ML estimates for materials that may not exist (not calculations)

compound; space group; system; functional; remark; result
Zn3Nb2Sn3; Cmcm; -; ML-r2SCAN; -; ħω_p 2.61 eV
1L BiOI supported on Mg (10-10); -; -; ML-r2SCAN+rVV10 with HSE06 band edges; this method failed a lab check; electron Schottky barrier -0.68 eV
PbTe(PO4)2; No. 2; -; ML-r2SCAN; -; electron band mass 1.72 m0
AlZn2InAg2Te6; No. 8; silver on the zinc site (Ag_Zn); ML-HSE06; further charges may be stable; charge-state transition level (0/−1) referenced to the VBM 0.03 eV
MgCdSi2P4; No. 82; lithium incorporated on the cadmium sublattice (Li_Cd); an ML model of the study of a defect (r2SCAN, against HSE06's band edges); further charges may be stable; formation energy of the defect with the Fermi level at mid-gap, under growth conditions that favour it 0.47 eV
Ta5V5Si6; Amm2; -; ML-r2SCAN; -; average linear thermal expansivity at T = 300 K 6.7 10⁻⁶/K
CrGeON; No. 123; neutral oxygen vacancy (V_O), O-rich; ML-r2SCAN; -; E_form 3.08 eV
Mo2CoB2; No. 71; -; ML-r2SCAN; -; ħω_p 4.30 eV
CrCo2; No. 63; -; ML-r2SCAN; -; shear modulus of elasticity 96 GPa
Al4SiO4; No. 186; at 300 K; ML-r2SCAN; -; kL (no isotope scattering) 23.7 W/(m·K)
ZrIr3 (110) grown on PdS2 (001); -; -; ML-r2SCAN+rVV10; this method failed a lab check; work of interfacial separation 2.64 J m⁻²
La5AuAl19; No. 38; -; ML-r2SCAN; -; ħω_p 2.89 eV
Ac3Al2CrO9; No. 164; -; ML-r2SCAN+U+rVV10 and PBEsol+U; -; static k value 24.0
Zr3Cu2Au; No. 99; -; ML-r2SCAN; -; ħω_p 3.30 eV
Zn0.625Cd0.375Se0.5Te0.5/In0.75Al0.25As0.5P0.5 heterojunction on a (001) GaSb substrate; -; -; ML-HSE06 + SOC; this method failed a lab check; valence band offset ΔEv (positive if lower in In0.75Al0.25As0.5P0.5) -0.17 eV
IrZr(PO4)2·4H2O; No. 2; -; ML-r2SCAN; -; electron band mass 15.8 m0